Estimates, from a fitted model

Columns: ML-estimated thermal conductivity [W m⁻¹ K⁻¹]; ML-estimated Young's modulus [GPa]; ML-estimated volume per atom [Å³]; ML-estimated bulk modulus B [GPa]
Al₀.₄In₀.₆As: 5.9 80 25.5 67
TiIn₂: 18.2 120 20.5 82
NaTlI₂: 0.369 19 37.2 14.3
AlSbS₂O: 2.22 47 21.2 27.9
HfSb₅: 10.4 67 27.6 51
Nd₆Si₆Rh₄Se₂₇: 0.97 67 23.9 56
CuPdSb₂: 31.5 90 19.70 91
Ba₀.₂₂Sr₀.₇₈SnO₃: 3.18 230 13.30 167